Crystal  Space group  Case  Functional  Result
Y4CoAg3  P4/mmm  -  ML-r2SCAN  estimated band gap Eg 0.00 eV
Y3TiAg2AsPd8  I-4  -  ML-r2SCAN  estimated band gap Eg 0.00 eV
MoC  Fm-3m  (100) face  ML-r2SCAN  γ_surf 0.88 J m⁻²
GeMoB2O6  R-3  -  ML-r2SCAN+U  average electron effective mass 3.9 m₀